Surrogate-model predictions

orthorhombic CaTi2O4(001)/orthorhombic Ca2Si(001) interface by surrogate r2SCAN+rVV10 (remark: this method failed a lab check: work of separation) -> work of separation per unit area 1.26 J/m²
rhombohedral HgIn(01-12)/orthorhombic Cr3C2(001) interface by surrogate r2SCAN+rVV10 -> work of separation per unit area 2.44 J/m²
C2/m TiO(001) on P-3m1 Ag2F(01-11) by surrogate r2SCAN+rVV10 -> work of separation per unit area 2.97 J/m²
fluorite CaF2(110)/orthorhombic Ca3SiO(001) interface by surrogate r2SCAN+rVV10 -> work of separation per unit area 1.26 J/m²
Fm-3m Au(111) on R-3m KLuS2(0001) by surrogate r2SCAN+rVV10 (remark: this method failed a lab check: work of separation) -> work of separation per unit area 0.46 J/m²
rhombohedral Ni3Se2(10-11)/InSe(0001) [P6_3/mmc] interface by surrogate r2SCAN+rVV10 (remark: this method failed a lab check: work of separation) -> work of separation per unit area 0.33 J/m²
Fd-3m Lu2Ti2O7(100) on I-42d CdSnP2(110) by surrogate r2SCAN+rVV10 -> work of separation per unit area 0.8 J/m²
hexagonal AuSn(10-10)/fcc Pt(111) interface by surrogate r2SCAN+rVV10 -> work of separation per unit area 2.63 J/m²
413 MAX phase AlTi4N3(0001)/γ′-Cu3Al(100) interface by surrogate r2SCAN+rVV10 -> work of separation per unit area 4.27 J/m²
Pm-3m ErMg(111) on R-3c Al2O3(01-12) by surrogate r2SCAN+rVV10 (remark: this method failed a lab check: work of separation) -> work of separation per unit area 2 J/m²
bcc Mo(110)/hexagonal CdSe(10-10) interface by surrogate r2SCAN+rVV10 (remark: this method failed a lab check: work of separation) -> work of separation per unit area 1.89 J/m²
rhombohedral Bi(01-12)/tetragonal Nb5Si3(110) interface by surrogate r2SCAN+rVV10 -> work of separation per unit area 2.5 J/m²